Q: What does ML-r2SCAN with HSE06 band edges give for RuAl on AlN(000-1) (remark: this method failed a lab check)?
A: The electron barrier is 2.84 eV.

Task: estimate the ML-r2SCAN+rVV10 result for tetragonal Bi5N3O2Rh5Sr10 (space group P4/nmm).
Answer: plasma frequency 2.84 eV

Task: estimate the ML-DFT-r2SCAN result for monoclinic Lu4N2S3 (space group C2/m).
Answer: predicted band gap 1.94 eV

Task: estimate the ML-r2SCAN+rVV10 result for KNa3NbSb3N8 (space group I-42d).
Answer: bulk modulus 72 GPa

Q: What does ML-r2SCAN+U give for monoclinic AcO2 (space group P21/c)?
A: The hole mass is 2.35 m_e.

Q: What does ML-DFT-HSE06 give for V on Mg's site in Mg2CdTe3 (space group Cc) (remark: further charges may be stable)?
A: The transition level above valence band (+1/0) is 0.96 eV.

Task: estimate the ML-DFT-r2SCAN result for the (10-12) surface of La2ScIn2As4O6 (space group P-3).
Answer: surface energy 0.63 J/m²

Q: What does ML-r2SCAN+rVV10 give for Ge2ClF3 (space group P212121)?
A: The shear modulus is 7.8 GPa.

Q: What does ML-r2SCAN with hybrid band edges give for amorphous Fe0.6Al0.4O1.5 on 4H-SiC (remark: a learned potential made the glass; this method failed a lab check)?
A: The electron barrier is 0.20 eV.

Q: What does ML-DFT-r2SCAN give for Si0.6Sc0.4O1.22N0.39 glass (remark: a learned potential made the glass)?
A: The formation energy is -2.71 eV/atom.

Q: What does ML-DFT-HSE06 give for LiSrB3O6 (space group C2221)?
A: The predicted band gap is 6.71 eV.

Q: What does ML-DFT-r2SCAN give for (SiO2)0.46(SrO)0.37(TiO2)0.17 glass (remark: a learned potential made the glass)?
A: The formation energy is -3.16 eV/atom.

Q: What does ML-DFT-r2SCAN give for SrBe6Al6ZnNi2 (space group P-3m1)?
A: The phonon-limited resistivity at 300 K is 12.6 μΩ cm.

Q: What does ML-r2SCAN and r2SCAN+rVV10 give for Sr2GaNiP3 (space group P212121)?
A: The electronic permittivity is 10.9.

Task: estimate the ML-r2SCAN+rVV10 with HSE06 band edges result for BaCu2Se2(001) [Pnma]/Ca2Nb2O7(110) [Fd-3m].
Answer: valence offset (film less substrate) 1.95 eV

Task: estimate the ML-r2SCAN+rVV10 on a learned potential's paths result for Te diffusion via vacancies in tetragonal Cs8Te (space group I4/m) (path: the easiest).
Answer: migration barrier 1.24 eV

Q: What does ML-r2SCAN+rVV10 give for Ru(0001)/1L BiOCl?
A: The unrelaxed work of separation is 0.58 J/m².

Q: What does ML-DFT-r2SCAN give for a neutral vacancy on the N sublattice (V_N) in tetragonal B2N3Ni2Zr3 (space group I4/mmm) (N-rich)?
A: The formation energy is 3.01 eV.

Task: estimate the ML-DFT-r2SCAN result for La2AlIrO6 (space group P21/c).
Answer: predicted band gap 2.23 eV

Q: What does ML-r2SCAN+rVV10 give for the tungsten carbide-structured TaN(10−10)–CuPd(110) interface (remark: this method failed a lab check)?
A: The work of separation is 2.29 J/m².

Task: estimate the ML-r2SCAN with HSE06 band edges result for a Ge self-interstitial (Ge_i) in monoclinic Ge3Mg6S4Te8 (space group Cm) (remark: further charges may be stable).
Answer: transition level above valence band (+1/0) 0.91 eV

Q: What does ML-r2SCAN+rVV10 give for monoclinic ordered Mg0.25Zn0.75S (space group Cm) (at 300 K)?
A: The isotopically pure lattice thermal conductivity is 17.9 W/(m K).

Task: estimate the ML-RPBE result for a (021)-oriented orthorhombic Co4ScZr3 surface (space group Pmmm).
Answer: adsorption energy of N by RPBE -2.07 eV

Q: What does ML-r2SCAN+rVV10 give for cubic GaNbNi2 (space group Fm-3m)?
A: The formation energy is -0.37 eV per atom.

Q: What does ML-r2SCAN with HSE06 band edges give for AlGaN2(0001) with a TaSi2 overlayer (remark: this method failed a lab check)?
A: The electron barrier is 1.55 eV.

Task: estimate the ML-r2SCAN+rVV10 result for Im-3m Li(111) on C2/m Nb2Se(100) (remark: this method failed a lab check).
Answer: work of separation 1.49 J/m²

Task: estimate the ML-DFT-r2SCAN result for PrLi2B2 (space group I4/mmm).
Answer: phonon-limited resistivity at 300 K 23.8 μΩ cm

Q: What does ML-DFT-r2SCAN give for (ZnO)0.713(GeO2)0.223(La2O3)0.064 glass (remark: a learned potential made the glass)?
A: The static dielectric constant is 13.6.

Q: What does ML-r2SCAN with HSE06 band edges give for Ge vacancy in Hf3GeO8 (space group P-1) (remark: further charges may be stable)?
A: The transition level above valence band (+1/0) is 1.37 eV.

Task: estimate the ML-r2SCAN+rVV10 result for a dilute Sb solute in C (space group P63/mmc).
Answer: heat of solution from its element 7.29 eV

Task: estimate the ML-r2SCAN+U result for triclinic AuBaCsF10Ni2 (space group P-1).
Answer: formation energy -2.52 eV per atom

Q: What does ML-DFT-HSE06 give for Tl2GeO3 (space group C2/m)?
A: The electronic permittivity is 4.72.